Output of a DFT surrogate for materials that may not exist.

triclinic Zr9Hf7TeCN7 (P1) | ML-r2SCAN | Poisson ratio 0.26
trigonal SiSc3Se6 (P-3m1) | ML-r2SCAN+rVV10 | Poisson ratio 0.29
N14H8V4K2O5 (C2/c) | ML-r2SCAN+rVV10 | Poisson ratio 0.31
cubic Rh5ZnSe8 (F-43m) | ML-r2SCAN | Poisson ratio 0.38